Machine-learned estimates follow: all values approximate what the named method would give, and none is a calculation or measurement. Some random noise has been added.

For a palladium–aluminum defect pair (Pd_Si–Al_i) in zinc-blende SiGe (F-43m, cubic, compositionally ordered alloy), the binding energy (positive if they attract) (between neutral defects) expected from ML-predicted HSE06 is 2.7 eV.
Turning to the defect in Ge made by adding one Ag atom in an interstitial position to a single Sn2V defect, the ML-predicted HSE06 interstitial trapping energy (energy before capture minus energy after, neutral charge states throughout) amounts to about 3.1 eV.
Note on the complex formed when an interstitial Nb atom joins the Sb4V cluster in diamond-cubic germanium: interstitial detachment energy (cost of moving the added interstitial far from the cluster, all species neutral) with ML-predicted HSE06 is 1.5 eV.
The predicted binding energy (positive if they attract) (between neutral defects) for a niobium–cobalt defect pair (Nb_Ge–Co_i) in Ge, using ML-predicted HSE06, is 1.2 eV.
With the ML-predicted HSE06 functional, the pairing energy (neutral pair from neutral constituents, > 0 is attractive) for the (Mn_Si–Zn_Si) defect complex in Si works out to 0.91 eV.
With ML-predicted HSE06, the incremental interstitial binding energy for a monovacancy with four Sn substituted in its first shell in diamond-cubic Ge (Fd-3m) after capturing Nb at an interstitial site (remark: all defects neutral) is 2.4 eV.
Going by ML-predicted HSE06, the total association energy (energy released when the vacancy and all dopants come together, all species neutral) for the dopant-decorated vacancy S2Al2V in diamond cubic Si (Fd-3m) should be 7.2 eV.
When the complex formed by vanadium replacing Ge and the Fe interstitial in zinc-blende SiGe (an ordered alloy) is treated with ML-predicted HSE06, the binding energy (positive if they attract) (between neutral defects) is about 1.77 eV.
In ML-predicted HSE06, the complex binding energy (neutral pair from neutral constituents, positive means attraction) associated with an interstitial Pd atom neighboring an interstitial N atom in germanium is 1.06 eV.
ML-predicted HSE06 predicts the binding energy (positive if they attract) (between neutral defects) for the Ta-Au pair (Ta_Ge–Au_i) in diamond-cubic Ge to be 2.75 eV.
Checked the ML-predicted HSE06 complex binding energy (neutral pair from neutral constituents, isolated defects minus complex) for the beryllium-ruthenium pair (Be(Ge)–Ruᵢ) in diamond-cubic Ge and got 1.74 eV.
